Estimated by a model fitted to DFT

compound, functional, remark, result
tetragonal Co2B(101) on a tetragonal SnO2(110) substrate, ML-r2SCAN+rVV10, this method failed a lab check: work of separation, interface separation energy 1.7 J/m2
La(001) on MoC(10−11) (tungsten carbide structure), ML-r2SCAN+rVV10, "this method has passed no lab check, and failed one on pairs that react", work of interfacial separation per unit area 3.1 J/m2
Y(0001)/NaTaO3(120) stack, ML-r2SCAN+rVV10, this method failed a lab check: a work of adhesion's change between two substrates, work of interfacial separation per unit area 2 J/m2
hexagonal Hf(10-10) on a rhombohedral Ga2O3(10-11) substrate, ML-r2SCAN+rVV10, this method failed a lab check: work of separation, interface separation energy 4 J/m2